Estimated by a model fitted to DFT

We ran ML-estimated r2SCAN+rVV10 on Pm-3m MgPd(110) on Fm-3m Ir(110) and found that its work of separation per unit area is 3.75 J/m².

We ran ML-estimated r2SCAN+rVV10 on a Hf(10-10)/hexagonal NbN(10-10) stack and found that its work of separation per unit area is 3.84 J/m².

When P-6m2 WC(10-10) on P4/mmm FePt(001) is calculated with ML-estimated r2SCAN+rVV10, the work of separation per unit area is 4.95 J/m².

When a SrIn2O4(100)/RbTmO2(10-14) stack is calculated with ML-estimated r2SCAN+rVV10, the work of separation per unit area is 1.33 J/m².

When a Ta2Ni(110)/Li(100) stack is calculated with ML-estimated r2SCAN+rVV10, the work of separation per unit area is 2.45 J/m².

We ran ML-estimated r2SCAN+rVV10 on a tetragonal MoO2(101)/TiAl(110) stack and found that its work of separation per unit area is 3.14 J/m².

When a NiB(111)/HoMg(100) stack is calculated with ML-estimated r2SCAN+rVV10, the work of separation per unit area is 3.36 J/m².

When a Hf(0001)/CaAgAs(10-10) stack is calculated with ML-estimated r2SCAN+rVV10 (remark: this method failed a lab check: work of separation), the work of separation per unit area is 2.89 J/m².

When P6/mmm NdGa2(10-12) on Pm-3m TmAu(110) is calculated with ML-estimated r2SCAN+rVV10, the work of separation per unit area is 2.09 J/m².

We ran ML-estimated r2SCAN+rVV10 on a Rh2P(110)/Cr(110) stack and found that its work of separation per unit area is 4.22 J/m².

When an Ir3Ge7(100)/Ag(100) stack is calculated with ML-estimated r2SCAN+rVV10, the work of separation per unit area is 1.92 J/m².

We ran ML-estimated r2SCAN+rVV10 on Fm-3m Ac(100) on Pm-3m NdCd(110) and found that its work of separation per unit area is 1.65 J/m².

We ran ML-estimated r2SCAN+rVV10 on CuAu(101) deposited on SrO(001) (rock salt type) (remark: this method failed a lab check: a work of adhesion's change between two substrates) and found that its interface separation energy is 0.9 J/m².

We ran ML-estimated r2SCAN+rVV10 on I4/m Ti4O5(100) on I4/m Ta4N5(100) and found that its work of separation per unit area is 4.39 J/m².

We ran ML-estimated r2SCAN+rVV10 on a Hf(10-10)/CeO2(111) stack (remark: this method failed a lab check: work of separation) and found that its work of separation per unit area is 2.9 J/m².

We ran ML-estimated r2SCAN+rVV10 on a Co2FeAl(110)/Zr3Si(110) stack and found that its work of separation per unit area is 3.74 J/m².

We ran ML-estimated r2SCAN+rVV10 on a V5Si3(101)/NbPd3(101) stack and found that its work of separation per unit area is 4.5 J/m².

When a hexagonal La(0001)/CrBr3(0001) stack is calculated with ML-estimated r2SCAN+rVV10 (remark: this method failed a lab check: work of separation), the work of separation per unit area is 0.78 J/m².

When a ThSe(100)/RbLaS2(10-14) stack is calculated with ML-estimated r2SCAN+rVV10 (remark: this method failed a lab check: work of separation), the work of separation per unit area is 0.45 J/m².

When I4/mcm Pt3Ge(101) on Pnma GdScO3(110) is calculated with ML-estimated r2SCAN+rVV10 (remark: this method failed a lab check: work of separation), the work of separation per unit area is 1.43 J/m².

When a Ta2Te3(20-1)/BeO(10-10) stack is calculated with ML-estimated r2SCAN+rVV10 (remark: this method failed a lab check: work of separation), the work of separation per unit area is 0.31 J/m².

We ran ML-estimated r2SCAN+rVV10 on Cmcm ZrSi2(001) on P-3m1 Pr2O2S(0001) (remark: this method failed a lab check: work of separation) and found that its work of separation per unit area is 1.23 J/m².

We ran ML-estimated r2SCAN+rVV10 on a TiSi(001)/KCuO2(010) stack (remark: this method failed a lab check: work of separation) and found that its work of separation per unit area is 1.34 J/m².

When a Ni3C(11-23)/Zr5Te4(110) stack is calculated with ML-estimated r2SCAN+rVV10, the work of separation per unit area is 2.22 J/m².

When Cu3Au(111) deposited on MgF2(101) (rutile type) is calculated with ML-estimated r2SCAN+rVV10 (remark: this method failed a lab check: a work of adhesion's change between two substrates), the interface separation energy is 0.63 J/m².

When C2/m AlNbO4(110) on P-4m2 HgCdTe2(100) [zincblende (110)] is calculated with ML-estimated r2SCAN+rVV10, the work of separation per unit area is 0.38 J/m².

We ran ML-estimated r2SCAN+rVV10 on a V(100)/TiB(001) stack and found that its work of separation per unit area is 6.81 J/m².

We ran ML-estimated r2SCAN+rVV10 on a PdHg(101)/rhombohedral CuAlO2(01-12) stack (remark: this method failed a lab check: work of separation) and found that its work of separation per unit area is 0.79 J/m².

We ran ML-estimated r2SCAN+rVV10 on a PdSb2(110)/AgAlTe2(101) stack (remark: this method failed a lab check: work of separation) and found that its work of separation per unit area is 0.81 J/m².

We ran ML-estimated r2SCAN+rVV10 on a Ho(0001)/Hf2Si(211) stack and found that its work of separation per unit area is 2.92 J/m².

When P4/mbm Mo3B2(110) on Fm-3m CoSi2(111) is calculated with ML-estimated r2SCAN+rVV10, the work of separation per unit area is 4.38 J/m².

When P-3m1 Sc2C(0001) on P213 RhSi(111) is calculated with ML-estimated r2SCAN+rVV10, the work of separation per unit area is 3.97 J/m².